These calculated values have been blurred a little, so none is exact.

What does approximate r²SCAN give for the energy of segregation to the interface from within Si0.5Ge0.5 of interstitial oxygen at the interface of Si0.5Ge0.5 grown on (110)-oriented silicon (0.6×10¹⁴ per cm²) (remark: the alloy is an ordered stand-in)? about -0.03 eV.
In approximate r2SCAN (Ansatz, on VASP's structure, k points: 4), the segregation energy with respect to a bulk site associated with P for Si in plane 2 (site 2, with 2 Ge and 2 Si as neighbours) at a contact of amorphous Ti0.50(Si,Ge)0.50 on Si0.5Ge0.5, sample 12 is about -0.63 eV.
Our approximate r²SCAN estimate of the unrelaxed W_ad for the interface between largely disordered PtTi and HfO2, interfacial oxygen 2 nm⁻² (remark: a learned potential made the glass) is about 5.1 J/m^2.
The approximate r2SCAN+rVV10 with HSE06 band edges value of the conduction band offset of the film with respect to the substrate for tetragonal Sr4P2O(110)/rhombohedral NaErS2(0001) (remark: 4f levels left out) is about 1.37 eV.
For the energy of segregation to the interface from within GaAs of Sc in place of Ga or In at the interface of In0.5Ga0.5P on GaAs(001) (0.78×10¹⁴ per cm²), approximate r²SCAN yields about -0.3 eV.
Here the upper bound on the 3D migration barrier for S migration by the interstitial mechanism in ZrSiO4 (I41/amd, zircon-type, charge +2) is given by approximate r²SCAN as 1.58 eV.
